Predictions of a model fitted to DFT for real and hypothetical materials:

We ran ML-HSE06 + SOC on the junction between InxGa1−xSb (x = 0.1875) and In0.5Al0.5As0.4375Sb0.5625 on a (001) In0.25Al0.75Sb substrate (remark: this method failed a lab check) and found that its hole barrier from the first layer into the second is 0.40 eV.
When amorphous Mo66P34 oxide is calculated with ML-r2SCAN with HSE06's shift (remark: a learned potential made the glass; this method failed a lab check), the predicted Tauc gap is 3.91 eV.